Estimates, from a fitted model

# ML-estimated atomic volume [Å³]; ML-estimated linear thermal expansivity [ppm/°C]; ML-estimated formation energy [eV/atom]; ML-estimated melting point T_m [kelvins]; ML-estimated incompressibility [GPa]
K<sub>2</sub>CoS<sub>7</sub>Sb<sub>2</sub> is 26.0 23 -0.65 820 21.2
Ca<sub>2</sub>AsO<sub>3</sub>N is 14.04 12 -2.22 1500 84
ScPt<sub>2</sub> is 16.64 10 -1.01 2100 200
ordered K<sub>5.25</sub>Rb<sub>0.75</sub>Se<sub>3</sub>O<sub>4</sub> is 25.6 31 -1.46 830 21.5
InAgO3 is 12.43 9 -0.90 1300 139
Li<sub>4</sub>I<sub>2</sub>O is 19.01 35 -1.65 940 28.8
Er<sub>4</sub>S<sub>3</sub>N<sub>2</sub> is 20.6 7.9 -2.21 2100 82
Ca<sub>2</sub>AlZn<sub>2</sub>Cl<sub>11</sub> is 26.0 23 -2.04 690 20.8
K<sub>2</sub>Na<sub>2</sub>As<sub>2</sub>H<sub>6</sub>O<sub>3</sub>F<sub>10</sub> [No. 11] is 12.80 30 -2.04 520 20.1
Eu2CuTi2Se2O14 is 13.29 6.2 -2.25 1400 88
ZrH<sub>7</sub>ON<sub>4</sub>F<sub>5</sub> is 9.84 27 -1.25 430 17.9
Hf<sub>0.08</sub>Ta<sub>1.92</sub>FeSn<sub>2</sub>Pt is 18.70 7.1 -0.38 1700 164
RhGe<sub>2</sub> is 15.90 13 -0.41 1300 151
Sr<sub>0.01</sub>Pb<sub>0.99</sub>Ag<sub>7</sub>C<sub>3</sub>FO is 16.14 21 0.08 1000 71
ZrCd is 21.5 13 -0.18 1400 89
SrAg<sub>0.55</sub>Bi<sub>1.45</sub>S<sub>3</sub>F is 22.7 17 -1.38 1100 49.0